ML-r²SCAN gives Hf₂Cd₅Si₃P₁₀ (Pmn2₁, orthorhombic) a Debye sound velocity vD of 2.91 km s⁻¹.